Properties predicted by machine learning for known or invented materials (not simulated directly).

[ML-DFT-r2SCAN] Cu9Ga2Al (P4/mmm): average interband contribution to Im(ε) in the 800–2500 nm range = 8.7
[ML-DFT-r2SCAN] Mg4Ni2Pt5 (P2/m): average interband contribution to Im(ε) in the 800–2500 nm range = 44.3
[ML-DFT-r2SCAN] Y4Mg4Zn10AgRh10 (P-6): average interband contribution to Im(ε) in the 800–2500 nm range = 46.9
[ML-DFT-r2SCAN] Ca2NiH3Zn4 (P-4m2): average interband contribution to Im(ε) in the 800–2500 nm range = 29.7
[ML-DFT-r2SCAN] Ba2NiPt3As4 (P-4m2): average interband contribution to Im(ε) in the 800–2500 nm range = 26.1
[ML-DFT-r2SCAN] Ag6Ga5Sc (C2/m): average interband contribution to Im(ε) in the 800–2500 nm range = 59.2
[ML-DFT-r2SCAN] Zr3Mn2Ga3Cu26 (Cmmm): average interband contribution to Im(ε) in the 800–2500 nm range = 51.3
[ML-DFT-r2SCAN] ScP2 (P4/nmm): average interband contribution to Im(ε) in the 800–2500 nm range = 12.4
[ML-r2SCAN+rVV10] SrMg6Zn3 (C2/m): average interband contribution to Im(ε) in the 800–2500 nm range = 53.1
[ML-DFT-r2SCAN] SiTi7N8 (Fm-3m): average interband contribution to Im(ε) in the 800–2500 nm range = 29.4
[ML-DFT-r2SCAN] Zr6OW2 (Pnnm): average interband contribution to Im(ε) in the 800–2500 nm range = 44.3
[ML-DFT-r2SCAN] Co4Si3Ge6Pd2Pt30 (Immm): average interband contribution to Im(ε) in the 800–2500 nm range = 51.0